Machine-learning estimates, not calculations

Q: What does ML-predicted r2SCAN+rVV10 give for Fm-3m Ca(110) on P42/mnm IrO2(110)?
A: The interfacial work of separation is 4.52 J/m^2.

Task: estimate the ML-predicted r2SCAN+rVV10 result for SiO$_{2}$ (100) (P4$_{1}$2$_{1}$2) with a monoclinic TiS$_{3}$ (001) overlayer.
Answer: interfacial work of separation 0.79 J/m^2

Task: estimate the ML-predicted r2SCAN+rVV10 result for trigonal MgBr$_{2}$ (0001) with a cubic Ir (100) overlayer (remark: this method failed a lab check: work of separation).
Answer: interfacial work of separation 0.35 J/m^2